Estimates, from a fitted model

Columns: ML-estimated shear modulus [GPa]; ML-estimated highest phonon frequency [wavenumbers]; ML-estimated bulk modulus [GPa]
titanium zinc chromium antimonide (TiZnCr<sub>2</sub>Sb<sub>2</sub>) [No. 216] = 49.5, 284, 92
Ca<sub>2</sub>MnAl<sub>0.9</sub>Ga<sub>0.1</sub>O<sub>5</sub> [No. 62] = 59, 775, 135
SrZnNi(PO4)2 = 45.5, 1176, 80
FeBi<sub>2</sub>S<sub>2</sub>Cl<sub>3</sub>O<sub>7</sub> = 17.7, 1055, 34.9
Rb0.7Cs0.3Br = 6.8, 95.9, 14.1
CaSn2Pd9 = 53, 224, 145
Mg0.99Mn0.01O2H2 = 36.9, 4014, 40.8
Ba0.92Ni4Sb2.72Sn9.28 = 39.9, 211, 83
OVZr = 95, 492, 189
LaIn5Sn = 19.4, 146, 50
gallium cobalt carbide (GaCo<sub>2</sub>C<sub>2</sub>) [No. 65] = 94, 914, 182
barium samarium aluminum oxide (BaSm<sub>2</sub>Al<sub>2</sub>O<sub>7</sub>) = 99, 730, 157
sodium copper vanadium oxide (NaCuVO<sub>4</sub>) = 35.0, 882, 70
IF<sub>3</sub> [No. 2] = 8.9, 598, 13.7
zirconium osmium carbide (ZrOs<sub>0.0282</sub>C<sub>0.9118</sub>) = 165, 529, 223
IF<sub>6</sub> = 7.1, 706, 9.6
gold carbide (AuC) = 33.7, 1358, 82
potassium zinc copper antimonide (K<sub>8</sub>Zn<sub>16.08</sub>Cu<sub>1.92</sub>Sb<sub>28</sub>) = 18.9, 213, 37.5
rubidium manganese iron fluoride (RbMnFeF<sub>7</sub>) = 22.1, 677, 36.5
Ca0.94Sr0.06CO3 = 33.3, 1524, 70
Cu<sub>2</sub>In<sub>0.01</sub>Ge<sub>0.99</sub>Se<sub>3</sub> = 23.6, 276, 56
Y<sub>2</sub>Fe<sub>3</sub>Ge<sub>3</sub>O<sub>12</sub> = 57, 821, 139
nickel manganese silicide (Ni<sub>1.98</sub>Mn<sub>0.02</sub>Si<sub>3</sub>) = 71, 396, 161
TaGa2 = 75, 273, 130